{"compound": "Pr3La2Co6", "space_group": "R-3m", "method": "ML-r2SCAN+rVV10", "density [g/cm³]": 7.3}
{"compound": "AuTi4Sb5", "space_group": "P4/m", "method": "ML-DFT-r2SCAN", "density [g/cm³]": 8.1}
{"compound": "Au5Sr2Ge2", "space_group": "P4/mmm", "method": "ML-DFT-r2SCAN", "density [g/cm³]": 11}
{"compound": "Al3IrZr3", "space_group": "Cmcm", "method": "ML-DFT-r2SCAN", "density [g/cm³]": 7.0}
{"compound": "Ir5Sr2Ge4", "space_group": "Fmmm", "method": "ML-DFT-r2SCAN", "density [g/cm³]": 11}
{"compound": "Al4ZnY5", "space_group": "P4/mmm", "method": "ML-DFT-r2SCAN", "density [g/cm³]": 4.4}
{"compound": "AuPd9Cr2", "space_group": "P4/mmm", "method": "ML-DFT-r2SCAN", "density [g/cm³]": 12}
{"compound": "Ir2W3O12", "space_group": "R-3c", "method": "ML-r2SCAN+U", "density [g/cm³]": 7.0}